Learned estimates of DFT results for materials that may not exist:

According to ML-DFT-r2SCAN, I in Cu at 400 K has an intergranular segregation free energy of -1.32 eV. According to ML-DFT-r2SCAN, cobalt containing dissolved calcium at 700 kelvin has an intergranular segregation free energy of -1.48 eV.